Surrogate-model predictions

Calculations on an In–Ca defect pair (In_Ga–Ca_Ga) in zinc blende GaAs (#216) with estimated HSE06 yield an association energy (neutral defects, isolated defects minus complex) of -0.05 eV.

Calculations on a P–Ag defect pair (P_N–Ag_Ga) in wurtzite GaN (#186) with surrogate HSE06 yield an association energy (neutral defects, isolated defects minus complex) of 1.04 eV.

Calculations on a Cu–Se defect pair (Cu_i–Se_O) in monoclinic HfO2 with ML-HSE06 yield an association energy (Se_O (q = +4) + Cu_i (q = +2) ⇌ (Se_O–Cu_i) (q = +6), isolated defects minus complex) of -1.38 eV.

With ML-estimated HSE06, we obtain for a Mg–Ga defect pair (Mg_Si–Ga_Si) in beta-Si3N4 an association energy (Ga_Si (q = -1) + Mg_Si (q = 0) ⇌ (Ga_Si–Mg_Si) (q = -1), isolated defects minus complex) of 0.39 eV.

Calculations on a Ta–K defect pair (Ta_Ga–K_Ga) in monoclinic Ga2O3 with ML-HSE06 yield an association energy (K_Ga (q = +1) + Ta_Ga (q = +2) ⇌ (K_Ga–Ta_Ga) (q = +3), isolated defects minus complex) of -0.1 eV.

With estimated HSE06, we obtain for B on Si's site next to Be on Si's site in 3C-SiC (F-43m) an association energy (B_Si (q = -1) + Be_Si (q = -1) ⇌ (B_Si–Be_Si) (q = -2), isolated defects minus complex) of -0.21 eV.

Calculations on a Nb–In defect pair (Nb_Zr–In_Zr) in monoclinic ZrO2 with estimated HSE06 yield an association energy (Fermi level at the host's own trapped hole's level, isolated defects minus complex) of -0.11 eV.

With ML-estimated HSE06, we obtain for a defect pair of a substitutional vanadium atom and a substitutional Bi atom in diamond cubic Si an association energy (Bi_Si (q = +1) + vanadium_Si (q = +1) ⇌ (Bi_Si–vanadium_Si) (q = +2), isolated defects minus complex) of -0.05 eV.

Calculations on a Cl–Al defect pair (Cl_i–Al_Ge) in hexagonal GeO2 with ML-HSE06 yield an association energy (Al_Ge (q = 0) + Cl_i (q = +1) ⇌ (Al_Ge–Cl_i) (q = +1), isolated defects minus complex) of 0.87 eV.

With estimated HSE06, we obtain for a H–Co defect pair (H_i–Co_i) in molybdenite (MoS2) (#194) an association energy (Co_i (q = +1) + H_i (q = -1) ⇌ (Co_i–H_i) (q = 0), isolated defects minus complex) of 1.03 eV.

With ML-predicted HSE06, we obtain for P on In's site next to S on O's site in bixbyite In2O3 (Ia-3) an association energy (Fermi level in the middle of the gap, isolated defects minus complex) of 0.35 eV.

With ML-HSE06, we obtain for a Cl–C defect pair (Cl_O–C_O) in A-La2O3 an association energy (Fermi level at the conduction band minimum, isolated defects minus complex) of 0.18 eV.

With estimated HSE06, we obtain for a N–F defect pair (N_i–F_N) in h-BN (#194) an association energy (neutral defects, isolated defects minus complex) of 6.14 eV.

Calculations on a Sb–As defect pair (Sb_Si–As_Si) in ZrSiO4 (#141) with ML-estimated HSE06 yield an association energy (neutral defects, isolated defects minus complex) of 1.65 eV.

With estimated HSE06, we obtain for P on Ge's site next to interstitial Si in zinc-blende SiGe (F-43m) (an ordered alloy) an association energy (neutral defects, isolated defects minus complex) of 0.83 eV.

Calculations on a Zn–Ni defect pair (Zn_Ca–Ni_Ca) in fluorite CaF2 with ML-estimated HSE06 yield an association energy (Ni_Ca (q = 0) + Zn_Ca (q = 0) ⇌ (Ni_Ca–Zn_Ca) (q = 0), isolated defects minus complex) of 0.35 eV.